About these data: all values are estimated by a machine-learned model of the named method and are neither calculated nor measured. Some random noise has been added.

With ML-estimated HSE06, the complex binding energy (> 0 is attractive) for neutral defects for Ni on the Be site paired with Co on the Be site in wurtzite BeO (P63mc, #186) is about 2.9 eV.
Our ML-estimated r²SCAN+rVV10 estimate of the relaxed work of adhesion for the Ag(001)/MgF₂(100) interface after the addition of hydrogen at a coverage of 0.80 ML (remark: this method failed a lab check: a work of adhesion's change between two substrates) is 0.2 J/m2.
System: the ruthenium interstitial placed at the TiNiGa-on-Ge(110) interface (remark: an idealized interface); functional: ML-estimated r²SCAN; segregation energy (dopant energy at the best interface site minus that inside the semiconductor): about -2.8 eV.
For a substitutional magnesium atom where Ir (fcc) meets Si(111) (remark: an idealized interface), the ML-estimated r²SCAN dopant segregation energy is -2.9 eV.
The ML-estimated r²SCAN result for the segregation energy (final minus initial energy as the dopant leaves the semiconductor interior for the best interface site) of tin on the Ge sublattice at the boundary between Ge(100) and a film of Mo (remark: an idealized interface) is -0.4 eV.
Estimated interfacial work of separation (both surfaces relaxed, impurity retained by the one that binds it more strongly) for the TiAl(101)/PtCoO₂(01-12) stack with sulfur at a dose of 1.2e15 cm^-2 between the layers (remark: this method has passed no lab check, and failed one on pairs that react) (ML-estimated r²SCAN+rVV10): 0.8 J/m2.
When a dopant-vacancy complex of composition C2SnV in diamond cubic Si (remark: all defects neutral) is treated with ML-estimated HSE06, the total cluster binding energy is about 1.91 eV.
If ML-estimated HSE06 is used for the As-N pair (AsO–NO) in wurtzite beryllium monoxide (P63mc), the resulting binding energy of the complex (neutral pair from neutral constituents, positive = bound) is 2.2 eV.
Going by ML-estimated r²SCAN+rVV10, the interfacial work of separation for an overlayer of RuAl(110) on LaAlO₃(10-14) with boron at 9.9 atoms per nm² at the buried interface (remark: this method failed a lab check: a work of adhesion's change between two substrates) should be 2.1 J/m2.
The ML-estimated HSE06 data give the binding energy (positive if they attract) (between neutral defects) for the Cd–Si complex (Cd_{Sn}–Si_{O}) in rutile SnO2 (P42/mnm) as 3.57 eV.
Based on ML-estimated r²SCAN+rVV10, the work of separation for a film of Sn(100) on MoN(0001) with oxygen at an areal density of 2.6 nm^-2 at the interface (remark: this method has passed no lab check, and failed one on pairs that react) is estimated at about 1.27 J/m2.
The entry for C on N's site next to interstitial Pt in BN (F-43m) records the ML-estimated HSE06 E_bind (neutral defects, positive means attraction) as 5.6 eV.
The binding energy (positive if they attract) (between neutral defects) obtained with ML-estimated HSE06 for Hf on Ce's site next to Se on O's site in ceria (CeO2) (Fm-3m) is 0.4 eV.
Note that the ML-estimated r²SCAN interface segregation energy (referenced to the dopant inside the semiconductor, negative if the best interface site attracts it) for an interstitial hafnium atom at the boundary between Si(100) and a film of LaZn₄ (remark: an idealized interface) is -1.14 eV.
When substitutional Ni neighboring Mn at an interstitial site in Ge is treated with ML-estimated HSE06, the complex binding energy (neutral defects, positive if bound) is 1.8 eV.
